Estimates, from a fitted model

Columns: ML-estimated dielectric constant; ML-estimated band gap [eV]
LaGePO₆ = 11.4 6.33
Cu2PH7CaO9 = 7.5 3.20
Ni0.75Cd0.25O = 12.8 2.25
Mg₃Ni₆O₂₀Si₄W = 8.8 3.68
Cl₅La₂MgN = 12.1 4.35
Fe₄K₁₀O₉ = 9.3 1.99
Sr₄CoGe₂Tc₂O₁₃ = 14.3 1.73
Al₄Ho₂K₂B₂O₁₃ = 8.5 6.25
Bi₂Co₂Ga₂O₉ = 16.5 1.79
MgGa₀.₀₃Al₀.₉₇SiO₅H = 7.3 7.86
Ba3Nb4CO15 = 31.9 3.56
GdIO = 11.9 4.51
Bi₂FeBrO₄ = 26.6 1.76
SnLaO₃ = 21.2 2.53
BiMoAgCrO₈ = 24.2 2.02
Cs₂Ti₃Y₂O₁₀ = 56 3.39
Cu₃Mn₃Eu₆C₂O₂₀ = 16.1 1.81
InFeBa₂O₅ = 16.4 2.29
MoCa₃O₆ = 18.4 2.94
Na₂SiAs₂ = 12.6 1.56
CrClO₃ = 5.4 2.19
Mn₃SiO₈ = 18.5 1.46
Nb1.2Sb0.8FeO6 (Pbcn) = 21.6 1.56
NiMnNd₂O₆ = 18.5 1.47
Ba₀.₈₇Ca₀.₁₃O₃Zr (Pm3̄m, no. 221) = 53 4.94
SCl₄ (sulfur tetrachloride) = 4.76 3.26
MgH4Br2O8 = 5.8 5.23
Ba₂DyP₀.₂₅Nb₀.₇₅Ce₀.₀₁₈O₆.₀₄ = 32.9 3.74
NbMnO₄ = 18.8 1.80
YTi₀.₉₅Nd₀.₀₅TaO₆ = 28.7 3.65
Hf₃Mg₃O₂₆Ta₆Zn₂ = 20.0 4.48
LaDyO₃ (lanthanum dysprosium oxide) = 27.6 5.45